Estimates, from a fitted model

Table. ML-estimated highest phonon frequency [cm⁻¹].
Co(PO2)2, 1119
Mo4O9.6F2.4, 999
K0.5Rb0.5Tl0.9Cl3, 289
BeZn2O3, 780
ZnH2, 1785
Ni2VSbO6, 759
Sr2V2Co3WO13, 956
Fe2SnS3, 374
BaMgOSe, 544
Ba2Na3I7, 147
Zr1.0104Hf0.0097Si0.9418Ge0.0291P0.0073O4, 1003
BaCu2HgS4, 354
TiIrMoO7 (P-1), 955
Mn2VAsO6, 881
I2S2, 404
GaP3Ni3O12, 1183